Estimates for ideal, clean interfaces

We ran ML-estimated r2SCAN+rVV10 on Tl(10-10) [P6$_3$/mmc] covered by NbAs$_2$(001) [C2/m] and found that its work of separation is 1.4 J/m².